# Values estimated by a neural network for known or invented materials (not simulated directly)

orthorhombic Ca3Y3PdRh [Pbam, no. 55] by ML-r²SCAN+rVV10 => bare plasma frequency ωpl 2.12 eV